Surrogate-model predictions

* Sc(0001) on Nb-ended NbB2(0001) (aluminium diboride structure): ML-predicted r2SCAN+rVV10 (remark: this method has passed no lab check, and failed one on pairs that react) interfacial cleavage energy 4.05 J/m²
* C2/m NbSb2(001) on Fm-3m NaCl(100): ML-predicted r2SCAN+rVV10 (remark: this method failed a lab check: work of separation) work of separation (WoS) 0.56 J/m²
* orthorhombic CrB₄ (100)/orthorhombic Gd₃GaO₆ (110): ML-predicted r2SCAN+rVV10 (remark: this method failed a lab check: work of separation) work of separation (WoS) 2.35 J/m²
* Ta-terminated aluminium diboride-type TaB₂ (0001) covered by Cr (110): ML-predicted r2SCAN+rVV10 (remark: this method has passed no lab check, and failed one on pairs that react) interfacial cleavage energy 5.01 J/m²
* orthorhombic BiInO₃ (100)/cubic Lu₂Ti₂O₇ (110): ML-predicted r2SCAN+rVV10 work of separation (WoS) 1.19 J/m²
* orthorhombic Ga (111)/cubic Co (111): ML-predicted r2SCAN+rVV10 work of separation (WoS) 3.22 J/m²
* tetragonal IrO₂ (100)/hexagonal V₂GaC (0001): ML-predicted r2SCAN+rVV10 work of separation (WoS) 5.79 J/m²
* orthorhombic Bi₂TeO₆ (010)/hexagonal ZnO (112̄0): ML-predicted r2SCAN+rVV10 work of separation (WoS) 2.22 J/m²
* cubic ZrN (100)/cubic V₃Sn (100): ML-predicted r2SCAN+rVV10 work of separation (WoS) 3 J/m²
* hexagonal MgB₂ (101̄1)/hexagonal NiSb (101̄0): ML-predicted r2SCAN+rVV10 work of separation (WoS) 1.31 J/m²
* monoclinic Ca₃WO₆ (001)/cubic AlAs (100): ML-predicted r2SCAN+rVV10 work of separation (WoS) 1.98 J/m²
* tetragonal MnIr (110)/cubic HfB₁₂ (100): ML-predicted r2SCAN+rVV10 work of separation (WoS) 4.88 J/m²
* cubic SrPd₂ (110)/cubic GaAs (110): ML-predicted r2SCAN+rVV10 (remark: this method failed a lab check: work of separation) work of separation (WoS) 1.72 J/m²
* cubic V₃Sn (110)/trigonal Ti₂O (101̄0): ML-predicted r2SCAN+rVV10 work of separation (WoS) 5.06 J/m²
* cubic HoTl (111)/cubic SrMg (111): ML-predicted r2SCAN+rVV10 work of separation (WoS) 1.72 J/m²
* monoclinic As₂Te₃ (001)/tetragonal ZnF₂ (100): ML-predicted r2SCAN+rVV10 work of separation (WoS) 0.34 J/m²
* hexagonal ThNi₂ (101̄0)/orthorhombic Sr₂Nb₂O₇ (010): ML-predicted r2SCAN+rVV10 (remark: this method failed a lab check: work of separation) work of separation (WoS) 1.94 J/m²
* cubic KF (100)/cubic AlAs (100): ML-predicted r2SCAN+rVV10 work of separation (WoS) 0.67 J/m²
* B-terminated aluminium diboride-type AlB₂ (0001) covered by Cu (111): ML-predicted r2SCAN+rVV10 (remark: this method has passed no lab check, and failed one on pairs that react) interfacial cleavage energy 3.16 J/m²
* tetragonal RuO₂ (100)/tetragonal PdS (001): ML-predicted r2SCAN+rVV10 (remark: this method failed a lab check: work of separation) work of separation (WoS) 0.82 J/m²
* rhombohedral MoB₂ (101̄4)/cubic LiTl (110): ML-predicted r2SCAN+rVV10 work of separation (WoS) 1.93 J/m²
* Pm-3n Mo3Ga(111) on Im-3m V(110): ML-predicted r2SCAN+rVV10 work of separation (WoS) 4.92 J/m²
* monoclinic TaTe₂ (201̄)/tetragonal ZrO₂ (101): ML-predicted r2SCAN+rVV10 (remark: this method failed a lab check: work of separation) work of separation (WoS) 0.47 J/m²
* I4/m Nb4N5(100) on I41md NbAs(001): ML-predicted r2SCAN+rVV10 work of separation (WoS) 3.16 J/m²
* hexagonal Nb₃Se₄ (101̄0)/cubic KMgF₃ (110): ML-predicted r2SCAN+rVV10 (remark: this method failed a lab check: work of separation) work of separation (WoS) 0.71 J/m²
* SiO₂ (110) (I4̄2d)/cubic RbCaF₃ (100): ML-predicted r2SCAN+rVV10 work of separation (WoS) 1.36 J/m²
* C-terminated antiperovskite-type Ti₃AlC (001) covered by Re (0001): ML-predicted r2SCAN+rVV10 (remark: this method has passed no lab check, and failed one on pairs that react) interfacial cleavage energy 4.52 J/m²
* orthorhombic Ga (100)/hexagonal YSi₂ (101̄1): ML-predicted r2SCAN+rVV10 work of separation (WoS) 1.3 J/m²
* orthorhombic W₂C (101)/tetragonal HfGeO₄ (112): ML-predicted r2SCAN+rVV10 (remark: this method failed a lab check: work of separation) work of separation (WoS) 3.06 J/m²
* Ba(110) on MgB2(10−11) (aluminium diboride structure): ML-predicted r2SCAN+rVV10 (remark: this method has passed no lab check, and failed one on pairs that react) interfacial cleavage energy 1.57 J/m²
* cubic ScSe (100)/tetragonal HfO₂ (100): ML-predicted r2SCAN+rVV10 (remark: this method failed a lab check: work of separation) work of separation (WoS) 1.07 J/m²
* Pa-3 PdSb2(111) on F-43m AgI(111)B: ML-predicted r2SCAN+rVV10 (remark: this method failed a lab check: work of separation) work of separation (WoS) 1.16 J/m²